formula	space group	theory	mean linear thermal expansion at 300 K by r2SCAN [10⁻⁶/K]
Cu10Ti3Hf2O20	P4_122, No. 91	ML-r2SCAN, quasi-harmonic to first order	7.5